# Machine-learning estimates for possibly hypothetical materials

We ran ML-r²SCAN and r²SCAN+rVV10 on rhombohedral Tl$_{2}$TeS$_{2}$ (space group R3m, no. 160) and found that its electronic contribution to the dielectric constant is 12.
We ran ML-HSE06+SOC on MgS0.875Te0.125/AlAs0.25Sb0.75 on InP(110) (remark: this method failed a lab check) and found that its conduction band offset E$_{c}$(AlAs$_{0.25}$Sb$_{0.75}$) − E$_{c}$(MgS$_{0.875}$Te$_{0.125}$) is 0.0 eV.